# Estimates from a network trained on simulations for known or invented materials (not first-principles results)

Calculations on Pt7SiGe2 (I4/mmm) with ML-r2SCAN yield a C11 of 290 GPa.